Learned estimates of DFT results (not simulated directly).

- AuPb2/GaN(000-1) stack: ML-r²SCAN γ_int 1.50 J m-2
- Au5Sn/c-BN(001) stack: ML-r²SCAN γ_int 4.53 J m-2
- V4As3/InAlP2(001) stack: ML-r²SCAN γ_int 0.84 J m-2
- C49-TiSi2/AlN(0001) stack: ML-r²SCAN γ_int 2.02 J m-2
- Nb3Ga2 on InGaP2(110): ML-r²SCAN γ_int 0.67 J m-2
- Zr3Si2 on Ga2AsSb(001): ML-r²SCAN γ_int 0.23 J m-2
- CrB on InGaAs2(001): ML-r²SCAN γ_int 2.13 J m-2
- ScPd2Ga/ZnS(001) stack: ML-r²SCAN γ_int -0.12 J m-2
- PtTe/AlGaSb2(001) stack: ML-r²SCAN γ_int 0.21 J m-2
- AgZn/6H-SiC(0001) stack: ML-r²SCAN γ_int 1.84 J m-2
- ScRe2/Si(111) stack, with Pd segregation: ML-r²SCAN γ_int -0.04 J m-2
- MgIr2/InP(100) stack: ML-r²SCAN γ_int 0.36 J m-2
- PdSn/SiGe(110) stack: ML-r²SCAN γ_int 0.73 J m-2
- VNi3/InGaAs2(110) stack: ML-r²SCAN γ_int 0.90 J m-2
- NiSi/3C-SiC(100) stack: ML-r²SCAN γ_int 1.96 J m-2
- HfOs/Ga2AsP(001) stack: ML-r²SCAN γ_int 0.99 J m-2